Surrogate-model predictions

- P21/c Ba2TiO4(001) on Pm-3m KHgF3(110): ML-r2SCAN+rVV10 work of separation per unit area 0.8 J/m²
- hexagonal BaAgSb(0001) on zinc-blende ZnTe(111)A: ML-r2SCAN+rVV10 work of separation per unit area 0.4 J/m²
- Li(110) in contact with TaN(101̄1) (ε-TaN type): ML-r2SCAN+rVV10 (remark: this method has passed no lab check, and failed one on pairs that react) interface separation energy 2.3 J/m²
- tetragonal Mo₂B(211) on hexagonal NbN(101̄0): ML-r2SCAN+rVV10 work of separation per unit area 3.3 J/m²
- hexagonal NiAs(101̄1) on AlB2-type YSi₂(101̄1): ML-r2SCAN+rVV10 work of separation per unit area 2.1 J/m²
- cubic SrTl(110) on tetragonal AgInS₂(110): ML-r2SCAN+rVV10 (remark: this method failed a lab check: work of separation) work of separation per unit area 1.5 J/m²
- R3c BiAlO3(11-20) on Cmcm La3TaO7(001): ML-r2SCAN+rVV10 work of separation per unit area 1.8 J/m²
- fcc Al(111) on tetragonal Cr₅B₃(101): ML-r2SCAN+rVV10 work of separation per unit area 3.9 J/m²
- V(110) in contact with MoSi-terminated A15-structured Mo₃Si(001): ML-r2SCAN+rVV10 (remark: this method has passed no lab check, and failed one on pairs that react) interface separation energy 5 J/m²
- tetragonal TaO₂(110) on orthorhombic Ag₂BaSnSe₄(010): ML-r2SCAN+rVV10 (remark: this method failed a lab check: work of separation) work of separation per unit area 1.3 J/m²
- hexagonal CuS(0001) on trigonal Ag₂BaS₂(0001): ML-r2SCAN+rVV10 (remark: this method failed a lab check: work of separation) work of separation per unit area 0.9 J/m²
- C15 PrMg₂(110) on cubic CoSi₂(110): ML-r2SCAN+rVV10 work of separation per unit area 2.9 J/m²